Formula	Method	Remark	eWF [eV]
AuAl3/ZrO2 gate stack	ML-r²SCAN	a learned potential made the glass; this method failed a lab check	3.63
AuSr/SiO2 gate stack	ML-r²SCAN	a learned potential made the glass; this method failed a lab check	2.94